Estimates for ideal, clean interfaces

formula	method	remark	work of separation [J m⁻²]
AgGaS2(110) on a KErS2(10-11) substrate	ML-predicted r2SCAN+rVV10	-	0.5
Fm-3m PaAs(100) on P-6m2 InSe(0001)	ML-predicted r2SCAN+rVV10	this method failed a lab check: work of separation	0.6
V2AlC(0001) on a Cr(100) substrate	ML-predicted r2SCAN+rVV10	-	4.1
Pd(001) on ZrO2(100) (polar orthorhombic hafnia structure)	ML-predicted r2SCAN+rVV10	this method failed a lab check: a work of adhesion's change between two substrates	1.4
Ti2N(111) on a Mg2NF(101) substrate	ML-predicted r2SCAN+rVV10	this method failed a lab check: work of separation	1.4
Ru(0001) on a KMgH3(110) substrate	ML-predicted r2SCAN+rVV10	this method failed a lab check: work of separation	1.9
Fd-3m LuIr2(111) on P4/mmm NbRu(101)	ML-predicted r2SCAN+rVV10	-	5.1
Sc(0001) on Ti-ended TiB2(0001) (aluminium diboride structure)	ML-predicted r2SCAN+rVV10	this method has passed no lab check, and failed one on pairs that react	3.4
CoPt(001) on a Hf(10-10) substrate	ML-predicted r2SCAN+rVV10	-	5.3
Pnma PdGe(011) on Fm-3m PaN(111)	ML-predicted r2SCAN+rVV10	-	3.5
FeRh(100) on a Nb6C5(021) substrate	ML-predicted r2SCAN+rVV10	-	4.1
P63/mmc Nb2AlC(10-10) on I4/mmm In(110)	ML-predicted r2SCAN+rVV10	-	1.8
PdHg(101) on a NiSi(111) substrate	ML-predicted r2SCAN+rVV10	-	2.5
ZrSi2(021) on a PtCoO2(11-20) substrate	ML-predicted r2SCAN+rVV10	-	3
Mo5Ge3(110) on a PtAl(110) substrate	ML-predicted r2SCAN+rVV10	-	3.8
PdHg(101) on a CdBr2(0001) substrate	ML-predicted r2SCAN+rVV10	this method failed a lab check: work of separation	0.4